Crystal; Symmetry; Method; Predicted minimum direct band gap [eV]
GdZr6TaO16; I-4m2, No. 119; ML-HSE06 hybrid DFT; 5.47
Zn(N3)2; C2; ML-r2SCAN meta-GGA; 4.03
LuSnSe3; P-31m, No. 162; ML-HSE06 hybrid DFT; 1.43
Mg14PSe4S9; P1, No. 1; ML-GW (G0W0 from r²SCAN); 2.75
Na3IrBr6; R-3, No. 148; ML-r²SCAN+rVV10; 2.19
Mg2SiTe2Se2; P321, No. 150; ML-r²SCAN+rVV10; 1.90
Na3WO4F; Pnma, No. 62; ML-r2SCAN meta-GGA; 5.54
C8H7BrO3; Pc, No. 7; ML-r²SCAN+rVV10; 2.85
La4N2SeO2; C2/m, No. 12; ML-HSE06 hybrid DFT; 2.13
BeGaSiP3; C2, No. 5; ML-HSE06 hybrid DFT; 2.08
RbCdNpSe3; Cmcm, No. 63; ML-HSE06 hybrid DFT; 1.88
RaGa2Sb2O7; P2_1, No. 4; ML-HSE06 hybrid DFT; 4.48
KNaLiYP2; Imm2, No. 44; ML-HSE06 hybrid DFT; 1.90
B2SbPPd2O10; P4_2/m, No. 84; ML-HSE06 hybrid DFT; 2.97
ordered Cs0.5Na0.5Sn0.25Si2.75As2.5P0.5; P1, No. 1; ML-HSE06 hybrid DFT; 1.81
HgGa4N4Se; R3m, No. 160; ML-HSE06 hybrid DFT; 1.24